Within ML-HSE06 hybrid DFT, Mg1 Mn1 O4 Sc1 in #78 is found to have an electronic contribution to the dielectric constant of 3.97.
Within ML-HSE06 hybrid DFT, In2Ga4Fe9O18 in P-1 is found to have an electronic contribution to the dielectric constant of 4.51.
HfTiO4 in C2/c was studied in ML-HSEsol, where its electronic contribution to the dielectric constant equals 4.97.
In1 Mg1 N3 Si1 in #227 was studied in ML-r2SCAN meta-GGA, where its optical dielectric constant calculated with r2SCAN equals 5.54.
Cl8 Cr1 Na5 in #65 was studied in ML-HSE06 hybrid DFT, where its electronic contribution to the dielectric constant equals 2.52.
Cs1 Na1 Nb1 O5 Sc1 in #129 was studied in ML-HSE06 hybrid DFT, where its electronic contribution to the dielectric constant equals 3.26.
Nd5 O12 Ru2 in #12 was studied in ML-HSE06 hybrid DFT, where its electronic contribution to the dielectric constant equals 5.02.
Au2 Ba3 Ga4 N9 Sc1 in #216 was studied in ML-r2SCAN meta-GGA, where its optical dielectric constant calculated with r2SCAN equals 7.64.
Ge1 Mg2 N4 Si1 in #117 was studied in ML-HSE06 hybrid DFT, where its electronic contribution to the dielectric constant equals 4.39.
Within ML-r2SCAN meta-GGA, Bi1 Ga2 O8 Sb1 in #65 is found to have an electronic contribution to the dielectric constant of 5.06.
Within ML-r2SCAN meta-GGA, MoSe3 in Pnma is found to have an electronic contribution to the dielectric constant of 11.6.
Within ML-HSE06 hybrid DFT, Au1 Cs1 I4 O12 in #5 is found to have an electronic contribution to the dielectric constant of 3.59.
Within ML-r2SCAN and r2SCAN+rVV10, Cl2 Dy1 I1 in #12 is found to have an electronic contribution to the dielectric constant of 3.23.
Ag2 Cu3 Na5 Te5 in #15 was studied in ML-r2SCAN meta-GGA, where its optical dielectric constant calculated with r2SCAN equals 7.74.
Within ML-HSE06 hybrid DFT, Po2 Rb1 Ti1 in #15 is found to have an electronic contribution to the dielectric constant of 5.85.
Within ML-HSE06 hybrid DFT, Mo4 O39 Pr2 Sm14 Y2 in #24 is found to have an electronic contribution to the dielectric constant of 4.08.
Within ML-r2SCAN and r2SCAN+rVV10, BePdSe2 in P42/mmc is found to have an electronic contribution to the dielectric constant of 9.1.
Ir1 Ru1 S2 Sb1 Te1 in #4 was studied in ML-HSE06 hybrid DFT, where its electronic contribution to the dielectric constant equals 14.0.
Within ML-r2SCAN meta-GGA, Cl1 O4 Rb1 in #62 is found to have an optical dielectric constant calculated with r2SCAN of 2.17.
Ba1 Cu1 Fe1 O3 in #166 was studied in ML-r2SCAN+U and HSE06, where its electronic contribution to the dielectric constant equals 4.72.
Within ML-HSE06 hybrid DFT, AgSnSO6 in C2/c is found to have an electronic contribution to the dielectric constant of 4.99.
Ce3 Rb4 S8 Sc1 in #166 was studied in ML-HSE06 hybrid DFT, where its electronic contribution to the dielectric constant equals 4.19.
Ga1 O4 Pa1 in #12 was studied in ML-r2SCAN+U and HSE06, where its electronic contribution to the dielectric constant equals 4.24.
Within ML-r2SCAN meta-GGA, Cl1 I4 K1 Sn2 in #63 is found to have an optical dielectric constant calculated with r2SCAN of 5.70.
Rb2Co2PtS6 in P-31m was studied in ML-r2SCAN meta-GGA, where its optical dielectric constant calculated with r2SCAN equals 8.6.
Ba2 Cr1 La1 O6 in #12 was studied in ML-r2SCAN+U and HSE06, where its electronic contribution to the dielectric constant equals 5.18.
BaCa5As4 in C2/m was studied in ML-HSE06 hybrid DFT, where its electronic contribution to the dielectric constant equals 7.24.
Ag1 Al1 Ca1 H6 in #150 was studied in ML-HSE06 hybrid DFT, where its electronic contribution to the dielectric constant equals 4.34.
Li2 Se2 Zn1 in #36 was studied in ML-r2SCAN meta-GGA, where its optical dielectric constant calculated with r2SCAN equals 5.00.
Hg1 Rb2 Se1 in #225 was studied in ML-r2SCAN and r2SCAN+rVV10, where its electronic contribution to the dielectric constant equals 5.10.
Ba1 Lu1 Nb1 O6 Sr1 in #14 was studied in ML-r2SCAN meta-GGA, where its optical dielectric constant calculated with r2SCAN equals 4.45.
Within ML-HSE06, on the structure from r2SCAN+U, Co1 O5 Si1 Ti1 in #2 is found to have an electronic contribution to the dielectric constant of 4.13.